Predictions of a model fitted to DFT for possibly hypothetical materials (not calculations):

When interstitial hydrogen in trigonal CaCu₂S₂ (P-3m1) is calculated with ML-r2SCAN with HSE06 band edges (remark: further charges may be stable), the (0/-1) level relative to the valence band maximum is 1.16 eV.
When a-Si–Ba–O–N (23.3 at.% Si, 17.6 at.% Ba, 49.1 at.% O and 10.1 at.% N) is calculated with ML-r2SCAN+rVV10 (remark: a learned potential made the glass), the energy of formation is -2.83 eV atom⁻¹.
We ran ML-DFT-r2SCAN on tetragonal Mn₂Pd₅Cu (I4/mmm) and found that its bulk modulus B0 is 160 GPa.
We ran ML-r2SCAN+rVV10 on a-InGeSi (atomic ratio In:Ge:Si = 31:37:32) (remark: a learned potential made the glass) and found that its mass density (ρ) is 5.40 g cm⁻³.